Estimated by a model fitted to DFT

hexagonal Sc2O2S (0001) on an orthorhombic SrGd2O4 (100) substrate by ML-r²SCAN+rVV10 -> ideal work of separation 0.79 J m⁻²
monoclinic Ni3Sn4 (001) on a hexagonal SrP (10-10) substrate by ML-r²SCAN+rVV10 (remark: this method failed a lab check: work of separation) -> ideal work of separation 1.41 J m⁻²
B3 BeTe (110) on a tetragonal ZnSnP2 (110) substrate by ML-r²SCAN+rVV10 -> ideal work of separation 1.52 J m⁻²
trigonal PtSe2 (0001) on a tetragonal TiAl (101) substrate by ML-r²SCAN+rVV10 -> ideal work of separation 1.53 J m⁻²